ML estimates for known or invented materials (not first-principles results):

1. Ba4Ni4Cl6O23 (Pnma): ML-r2SCAN+U effective hole mass 14.7 m0
2. NaInSnO4 (Pmc21): ML-r2SCAN+rVV10 effective hole mass 4.0 m0
3. MgCoO(NbO4) (P-1): ML-r2SCAN+U effective hole mass 5.2 m0
4. CaTl2Cu2Bi2O7 (P-1, no. 2): ML-DFT (r2SCAN) effective hole mass 2.63 m0
5. RbAg9SnP34 (P63mc, no. 186): ML-r2SCAN+rVV10 effective hole mass 0.78 m0
6. Rb2LiMn(FN)6 (Fm-3m, no. 225): ML-DFT (r2SCAN) effective hole mass 6.8 m0
7. Cs2K3TlBr6 (C2, no. 5): ML-r2SCAN+rVV10 effective hole mass 5.3 m0
8. La5YSbC2Br15 (C2/c): ML-r2SCAN+rVV10 effective hole mass 6.5 m0
9. ZnMnTe2 (R3m, no. 160): ML-DFT (r2SCAN) effective hole mass 0.76 m0
10. CsCuThS3 (Cmcm, no. 63): ML-DFT (r2SCAN) effective hole mass 2.23 m0
11. In3AsTe6 (P-1): ML-r2SCAN+rVV10 effective hole mass 0.59 m0
12. SiTeS (P21/c, no. 14): ML-HSE06 with spin-orbit coupling where it matters, averaged at 300 K, over all directions avg. mh* at the HSE06 level 1.51 m0
13. B2 RbF: ML-DFT (r2SCAN) effective hole mass 2.95 m0
14. ordered CsSr0.5Ca0.5Bi (P-4m2, no. 115): ML-r2SCAN+rVV10 effective hole mass 3.17 m0
15. LaMnInS3 (P21/m, no. 11): ML-r2SCAN+rVV10 effective hole mass 1.69 m0
16. Er2Si2O7 (P41212, no. 92): ML-DFT (r2SCAN) effective hole mass 8.6 m0
17. Rb3Pb2V7O21 (P-1, no. 2): ML-DFT (r2SCAN) effective hole mass 9.0 m0
18. Bi4H2Se2S3 (R-3m, no. 166): ML-DFT (r2SCAN) effective hole mass 0.63 m0
19. NH4In(B2O4)2·2H2O (P6222, no. 180): ML-r2SCAN+rVV10 effective hole mass 8.0 m0
20. ordered MnGeSe0.5S1.5 (Pm, no. 6): ML-r2SCAN, averaged at 300 K, over all directions direction-averaged hole mass 0.78 m0
21. TlBiOSe2 (P4/nmm, no. 129): ML-HSE06 + spin-orbit coupling effective hole mass 0.274 m0
22. C11H20I3BrO3 (P21, no. 4): ML-r2SCAN+rVV10 effective hole mass 7.2 m0
23. Sr2YGaTe5 (Cmc21, no. 36): ML-r2SCAN+rVV10 effective hole mass 0.72 m0
24. Li2TlZn2F7 (I4/mmm): ML-DFT (r2SCAN) effective hole mass 1.96 m0